# Properties predicted by machine learning for real and hypothetical materials

## TaFr2CsPo4 (space group No. 121)
ML-r²SCAN+rVV10 results
hole mass (in the ab plane): 0.95 m_e

## Dy2MnC2O14Te2 (space group No. 2), at 300 K
ML-r²SCAN+U results
median speed (heat carriers): 2.31 km/s

## LaRhIrSb2 (space group P4/nmm)
ML-r2SCAN meta-GGA results
states at Fermi level with spin-orbit coupling: 0.538 per eV per atom

## SnPdRhMn (space group No. 216)
ML-r2SCAN meta-GGA results
spin polarisation at Fermi level: -26 %